Machine-learning estimates, not calculations

Within ML-estimated r2SCAN+rVV10, R-3 SbI3(10-11) on P-42_1m AgYTe2(001) is found to have a work of separation of 0.32 J/m².
Within ML-estimated r2SCAN+rVV10, I4/m Nb5Te4(100) on I-4 Ti3Ge(110) is found to have a work of separation of 1.3 J/m².
Within ML-estimated r2SCAN+rVV10, Cmcm TaB(001) on C2/m In2Ge2O7(111) (remark: this method failed a lab check: work of separation) is found to have a work of separation of 3.06 J/m².
Within ML-estimated r2SCAN+rVV10, Pm-3n W(100) on C2/m TaAs2(20-1) is found to have a work of separation of 3.6 J/m².
Within ML-estimated r2SCAN+rVV10, Fm-3m Rh(100) on P-4m2 InGaSb2(001) [zincblende (100)] (remark: this method failed a lab check: work of separation) is found to have a work of separation of 3.41 J/m².
Pm-3m ErMg(100) on P6_3mc Ru7B3(10-10) was studied in ML-estimated r2SCAN+rVV10, where its work of separation equals 4.46 J/m².
I4/mmm Pt2Si(112) on P4/mmm TiAl(001) was studied in ML-estimated r2SCAN+rVV10, where its work of separation equals 4.58 J/m².
Fm-3m Co(111) on Fm-3m Pb(111) was studied in ML-estimated r2SCAN+rVV10, where its work of separation equals 2.39 J/m².
I4/mcm Cr5B3(101) on Fm-3m Ca(100) was studied in ML-estimated r2SCAN+rVV10, where its work of separation equals 2.6 J/m².
P42/mnm RuO2(110) on Fm-3m ZrO2(111) was studied in ML-estimated r2SCAN+rVV10 (remark: this method failed a lab check: work of separation), where its work of separation equals 1.34 J/m².
Within ML-estimated r2SCAN+rVV10, F-43m GaSb(110) on Pnma ThSe2(100) is found to have a work of separation of 0.36 J/m².
Pm-3m YbIn(110) on Immm Nb3B4(001) was studied in ML-estimated r2SCAN+rVV10, where its work of separation equals 3.2 J/m².